Calculated results with some random noise added

| formula | space group | system | method | remark | result |
|---|---|---|---|---|---|
| baddeleyite-type HfO2 | - | Y–Sn complex (Y_Hf–Sn_Hf) | approximate hybrid DFT (HSE06) | - | transition level below conduction band (0/-1) 4.96 eV |
| β-Si3N4 | P6_3/m, #176 | vacancy–Si complex (V_N–Si_N) | approximate hybrid DFT (HSE06) | - | transition level below conduction band (0/-2) 2.63 eV |
| InGaZnO4 | P2/m | interstitial F next to interstitial H, an ordered alloy | approximate hybrid DFT (HSE06) | - | transition level below conduction band (+1/0) 2.13 eV |
| monoclinic ZrO2 | P2_1/c, #14 | vacancy–F complex (V_O–F_O) | approximate hybrid DFT (HSE06) | - | transition level below conduction band (+3/+2) 1.58 eV |
| 3C-SiC | F-43m | N on C's site next to a vacancy of C | approximate hybrid DFT (HSE06) | - | transition level below conduction band (+1/0) 0.53 eV |
| wurtzite AlN | - | vacancy–Zn complex (V_N–Zn_Al) | approximate hybrid DFT (HSE06) | - | transition level below conduction band (0/-1) 0.99 eV |
| cubic diamond (C) | - | Mg-vacancy complex (V_C–Mg_C) | approximate hybrid DFT (HSE06) | Mg_C–v_C(-3) may not be converged; Mg_C–v_C(-4) may not be converged | transition level below conduction band (-3/-4) -0.02 eV |
| cubic Sc2O3 | Ia-3 | Si on Sc's site next to Si on Sc's site | approximate hybrid DFT (HSE06) | - | transition level below conduction band (+2/0) 0.25 eV |
| rutile GeO2 | P42/mnm | N on O's site next to Si on Ge's site | approximate hybrid DFT (HSE06) | - | transition level below conduction band (0/-1) 1.23 eV |
| hexagonal La2O3 | - | vacancy–Hf complex (V_La–Hf_La) | approximate hybrid DFT (HSE06) | - | transition level below conduction band (0/-2) 3.87 eV |
| bixbyite In2O3 | Ia-3 | vacancy of In next to a vacancy of O | approximate hybrid DFT (HSE06) | the host may rearrange around v_In–v_O(+3); the host may rearrange around v_In–v_O(+2) | transition level below conduction band (+3/+2) 1.98 eV |
| α-Al2O3 | R-3c | C on Al's site next to Zr on Al's site | approximate hybrid DFT (HSE06) | C_Al–Zr_Al(-3) has rearranged away from the named sites; the host may rearrange around C_Al–Zr_Al(-3); C_Al–Zr_Al(-4) has rearranged away from the named sites; the host may rearrange around C_Al–Zr_Al(-4) | transition level below conduction band (-3/-4) 2.47 eV |